formula, symmetry, case, functional, remark, result
AuAl₂ (111)/single-layer α-In₂Se₃ (tetrahedral In down) junction, -, -, ML-r2SCAN+rVV10 with HSE06 band edges, this method failed a lab check, electron barrier 0.15 eV
CaMgSi₂As₄, No. 82, "neutral arsenic-site vacancy (V_As), As-rich", ML-r2SCAN+rVV10, -, formation energy 2.32 eV
Ba₂CaPb₂Se₃Br₂F₈, No. 2, -, ML-r2SCAN0, -, predicted band gap 3.91 eV
Bi (0001)/single-layer ZrS₂ junction, -, -, ML-r2SCAN+rVV10 with HSE06 band edges, this method failed a lab check, electron barrier 0.25 eV
Pt(001) on Mo2C(111) (ζ-Fe2N structure), -, -, ML-r2SCAN+rVV10, this method failed a lab check, work of separation 4.45 J/m²
lithium thulium zirconium selenide (LiTmZrSe₄), No. 91, for T = 300 K, ML-r²SCAN, -, isotopically pure lattice thermal conductivity 2.53 W/(m K)
zirconium phosphide (Zr₄P₃), No. 63, "neutral zirconium-site vacancy (V_Zr), Zr-rich", ML-r²SCAN, -, formation energy 2.16 eV
Ba0.5Pb0.5HfO3/LaScO3 on BaHf0.25Ti0.75O3(001), -, -, an ML model of a dielectric-dependent hybrid with spin–orbit coupling, this method failed a lab check, electron barrier from the first layer into the second 1.69 eV
Ba₀.₅Ca₀.₅Sn₀.₇₅Ti₀.₂₅O₃/Ca₀.₅Sr₀.₅Hf₀.₅Ti₀.₅O₃ heterostructure (substrate: Ba₀.₅Ca₀.₅Sn₀.₇₅Ti₀.₂₅O₃(001)), -, -, an ML model of a dielectric-dependent hybrid with spin–orbit coupling, this method failed a lab check, electron barrier from the first layer into the second 0.04 eV
NiSi on diamond(111), -, -, ML-r2SCAN with HSE06 band edges, this method failed a lab check, electron barrier 4.52 eV
CaAl₂ intermetallic, No. 227, (211)-oriented surface, ML-r²SCAN, -, work function 3.44 eV
Cu3SnPbAu3, I4/mmm, "neutral Au vacancy, Au-rich", ML-r²SCAN, -, formation energy 0.47 eV
BaN(PO₄)₂, No. 12, -, ML-r²SCAN, -, hole mass 5.2 m_e
AlGaN (Al content 6.25%)/MgZnO (Mg content 37.5%) heterostructure (substrate: Al₀.₁₂₅Ga₀.₈₇₅N(0001)), -, -, ML-HSE06 with spin–orbit coupling, this method failed a lab check, hole barrier from the first layer into the second 0.21 eV
Ag₅Al₄ intermetallic, No. 2, (111)-oriented surface, ML-r²SCAN, -, work function 4.34 eV
KCrP₂OS₆, No. 5, -, ML-r2SCAN+rVV10, -, hole mass 3.7 m_e
LuF3, P63/m, -, ML-HSE, -, electronic permittivity 2.38
CsNb₁₄Si₇C₈, No. 7, "Si–Nb antisite pair, charge: 0", ML-r²SCAN, -, energy to exchange two nearby atoms 3.76 eV
"La₃Ta/amorphous ZrO₂, with 4.5 O/nm² at the interface", -, -, ML-r²SCAN, a learned potential made the glass, unrelaxed work of separation 4.03 J/m²
BaCa₃Pt intermetallic, No. 31, -, ML-r2SCAN+rVV10, -, bulk modulus 20.8 GPa
Pb(O₂)₂, No. 5, -, ML-r²SCAN, -, hole mass 4.8 m_e
BeGa₂GeN₄(100) slab, No. 33, -, ML-r²SCAN, -, ionization energy 5.72 eV
molybdenum containing dissolved sodium at 800 kelvin, -, -, ML-r²SCAN, -, free energy of segregation to grain boundaries -1.12 eV
La₆Au₅Zn intermetallic, No. 71, -, ML-r²SCAN, -, bulk modulus 68 GPa